Machine-learning estimates, not calculations

baddeleyite-type HfO2, interstitial C atom adjacent to the Ba-on-Hf substitution by ML-predicted HSE06 (remark: shallow levels aren't counted) → energy of the 0/-1 transition above the valence band top 3.38 eV
α-Al2O3, Ca_Al-Li_i complex by ML-estimated HSE06 (remark: shallow levels aren't counted) → location of ε(+2/+1) above the valence band edge 0.36 eV